crystal, symmetry, functional, remark, highest-frequency Γ mode without LO–TO splitting [cm⁻¹]
La3Co4Ni4B4C, P-6m2, ML-DFT-r2SCAN, without LO-TO splitting, 739
TlFeS2, C2/m, ML-r²SCAN+rVV10, without LO-TO splitting, 391